Neural-network predictions for materials that may not exist (not first-principles results)

| Formula | Symmetry | Method | DOS at the Fermi level [per eV per atom] |
|---|---|---|---|
| In₄SiPd₅ | P4/mmm | ML-r2SCAN | 0.339 |
| Rh₂Pt₃AlTi₃Hf | R3̄m | ML-r2SCAN | 0.697 |
| SnIn₂Pt₂RhTi₃ | Amm2 | ML-r2SCAN | 0.282 |
| SnZn₆Al₂₃Ba₁₀ | I4/mmm | ML-r2SCAN | 0.287 |